Compound; Symmetry; Method; Result
CePdSi; Pnma; ML-DFT (r2SCAN); incompressibility 96 GPa
Sm₃CoAlS₇; P6₃; ML-r2SCAN+rVV10; heat of formation -1.88 eV per atom